Machine-learning estimates, not calculations

Formula	Theory	Remark	Result
W(110) on Mo2N(100) (anti-anatase structure)	estimated r²SCAN+rVV10	this method has passed no lab check, and failed one on pairs that react	work of separation (WoS) 4.5 J/m²
Ta₂Se₃ (101̄) [P2₁/m]/Mo₅Ge₃ (100) [I4/mcm]	estimated r²SCAN+rVV10	-	work of interfacial separation 1.2 J/m²
P4/mmm FePt(001) on P63/mmc ZrNi3(10-10)	estimated r²SCAN+rVV10	-	work of interfacial separation 4.7 J/m²
Pnma SrCaGe(001) on Pna21 MgGeN2(010)	estimated r²SCAN+rVV10	-	work of interfacial separation 1.4 J/m²
Cu₂S (100) [P4₃2₁2]/CdTe (110) [F4̄3m]	estimated r²SCAN+rVV10	-	work of interfacial separation 0.4 J/m²
TiSi₂ (010) [Cmcm]/Ni₃Ge (110) [Pm3̄m]	estimated r²SCAN+rVV10	-	work of interfacial separation 5.1 J/m²
TmMg (110) [Pm3̄m]/RbLuO₂ (101̄4) [R3̄m]	estimated r²SCAN+rVV10	this method failed a lab check: work of separation	work of interfacial separation 1.2 J/m²
HfTe₂ (0001) [P3̄m1]/NbP (001) [I4₁md]	estimated r²SCAN+rVV10	-	work of interfacial separation 1.8 J/m²
R-3m PdCoO2(01-12) on Fm-3m AcH2(110)	estimated r²SCAN+rVV10	-	work of interfacial separation 2.3 J/m²
NbRh₃ (100) [Pm3̄m]/NbIr (100) [P4/mmm]	estimated r²SCAN+rVV10	-	work of interfacial separation 5 J/m²
PtSn₂ (111) [Fm3̄m]/SnO₂ (100) [P4₂/mnm]	estimated r²SCAN+rVV10	this method failed a lab check: work of separation	work of interfacial separation 0.8 J/m²
RbF (100) [Fm3̄m]/DyNiSb (100) [F4̄3m]	estimated r²SCAN+rVV10	-	work of interfacial separation 0.6 J/m²
Fddd TiSi2(010) on P63/mmc MoS2(0001)	estimated r²SCAN+rVV10	this method failed a lab check: work of separation	work of interfacial separation 0.5 J/m²
P-3m1 SnSe2(0001) on R3m Ga3PO7(11-20)	estimated r²SCAN+rVV10	-	work of interfacial separation 0.4 J/m²
Fm-3m Al(111) on I-42d CuAlS2(110)	estimated r²SCAN+rVV10	this method failed a lab check: work of separation	work of interfacial separation 0.7 J/m²
Pm-3m NbO(100) on Im-3m Fe(100)	estimated r²SCAN+rVV10	-	work of interfacial separation 5.1 J/m²
Pm-3m MgPd(111) on Fd-3m Si(111)	estimated r²SCAN+rVV10	this method failed a lab check: work of separation	work of interfacial separation 2.9 J/m²
Pnnm FeSe2(010) on R-3m CuInO2(01-12)	estimated r²SCAN+rVV10	-	work of interfacial separation 0.6 J/m²
Mo₃Ge (110) [Pm3̄n]/BaTe₂ (112) [I4/mcm]	estimated r²SCAN+rVV10	this method failed a lab check: work of separation	work of interfacial separation 2.5 J/m²
Fm-3m Ir(111) on F-43m LiZnN(100)	estimated r²SCAN+rVV10	this method failed a lab check: work of separation	work of interfacial separation 2.2 J/m²
GeSb₂Te₄ (0001) [R3̄m]/Sr₃V₂O₈ (0001) [R3̄m]	estimated r²SCAN+rVV10	-	work of interfacial separation 0.3 J/m²
I-43m Li3NbO4(110) on I-42d CuInSe2(110)	estimated r²SCAN+rVV10	-	work of interfacial separation 0.7 J/m²
TiH₂ (101) [I4/mmm]/ZrSi₂ (010) [Cmcm]	estimated r²SCAN+rVV10	-	work of interfacial separation 2.6 J/m²
Fd-3m C(100) on Fm-3m Cs2PtCl6(100)	estimated r²SCAN+rVV10	-	work of interfacial separation 0.2 J/m²
RbCl (100) [Fm3̄m]/Ag₂O (110) [Pn3̄m]	estimated r²SCAN+rVV10	-	work of interfacial separation 0.6 J/m²
Co₂MnGe (110) [Fm3̄m]/VH₂ (110) [Fm3̄m]	estimated r²SCAN+rVV10	-	work of interfacial separation 3.6 J/m²
LaPd₃ (100) [Pm3̄m]/Er (101̄0) [P6₃/mmc]	estimated r²SCAN+rVV10	-	work of interfacial separation 3.8 J/m²
P42/mnm MgF2(100) on P63/mmc AgCoO2(0001)	estimated r²SCAN+rVV10	-	work of interfacial separation 0.3 J/m²
TbZn (110) [Pm3̄m]/B₆P (101̄1) [R3̄m]	estimated r²SCAN+rVV10	this method failed a lab check: work of separation	work of interfacial separation 3.3 J/m²
Pt₂Si (101) [I4/mmm]/Be (101̄1) [P6₃/mmc]	estimated r²SCAN+rVV10	-	work of interfacial separation 3.3 J/m²
Cr₅B₃ (101) [I4/mcm]/GdTaO₄ (001) [P2/c]	estimated r²SCAN+rVV10	this method failed a lab check: work of separation	work of interfacial separation 2.3 J/m²
Cmcm ScGe(111) on Fm-3m DyH2(111)	estimated r²SCAN+rVV10	-	work of interfacial separation 1.5 J/m²